Machine-learning estimates, not calculations

## P63/mmc Ru(0001) on P42/mnm CrO2(110)
surrogate r2SCAN+rVV10 results
ideal work of separation (W_sep): 1.92 J/m^2

## I4/mmm Mn2Au(001) on Fm-3m Co2FeSi(110)
surrogate r2SCAN+rVV10 results
ideal work of separation (W_sep): 3.68 J/m^2

## Ag2O3 (010) on top of Cs2TeCl6 (110)
surrogate r2SCAN+rVV10 results
ideal work of separation (W_sep): 0.56 J/m^2

## Fm-3m Cs2ZrCl6(100) on Pnma P2O5(100)
surrogate r2SCAN+rVV10 results
ideal work of separation (W_sep): 0.17 J/m^2

## RuSe2 (100) on top of AgAlSe2 (101)
surrogate r2SCAN+rVV10 results
ideal work of separation (W_sep): 0.74 J/m^2

## Y4C5 (010) on top of TaTe2 (20-1)
surrogate r2SCAN+rVV10 results
ideal work of separation (W_sep): 1.48 J/m^2

## CaBr2 (100) on top of LuNiSb (100)
surrogate r2SCAN+rVV10 results
ideal work of separation (W_sep): 0.9 J/m^2

## CsICl2 (01-12) on top of ilmenite-type CaSnO3 (01-12)
surrogate r2SCAN+rVV10 results
ideal work of separation (W_sep): 0.41 J/m^2

## Pd (110) on top of TiSi2 (021) (Cmcm)
surrogate r2SCAN+rVV10 results
ideal work of separation (W_sep): 4.65 J/m^2

## P-4m2 Ga2AsP(112) [zincblende (110)] on Pnma LaAsTe(001)
surrogate r2SCAN+rVV10 results
ideal work of separation (W_sep): 0.62 J/m^2

## Pmmn Ag3Sn(001) on Im-3m W(111)
surrogate r2SCAN+rVV10 results
ideal work of separation (W_sep): 3.1 J/m^2

## Sn (100)–C (0001) (graphite structure) interface
surrogate r2SCAN+rVV10 results
remark: this method failed its lab check
separation work: 0.31 J/m^2